# ML estimates

ML-HSE06 predicts that Cs2Po [Fm-3m, no. 225] has a refractive index anisotropy (Δn) of 0.000.
ML-r²SCAN gives Ga3InN4 [Cm, no. 8] a maximum longitudinal piezoelectric voltage coefficient of 34 mV m/N.
ML-r²SCAN gives V2HgO6 [P6_3, no. 173] a magnetic moment of 0.000 μB per atom.
ML-r2SCAN+rVV10 predicts that the Ni(111)/B-ended TiB2(0001) interface (remark: this method failed a lab check) has a θ_c of 3 deg.
ML-r2SCAN+rVV10 gives W2HgO7 [P3_2, no. 145] a density-of-states mass of conduction electrons of 2.48 m₀.
ML-r²SCAN predicts that Cd2Sc2O [P-3m1, no. 164] has a magnetic moment of 0.001 μB per atom.
ML-r²SCAN predicts that ThOs3Si2 [P6/mmm] has a lowest free-carrier plasma energy of 3.02 eV.
ML-r²SCAN gives ZnRu2Zr3 [P4/mmm, no. 123] an optical reflectivity R at 650 nm of 58.8 %.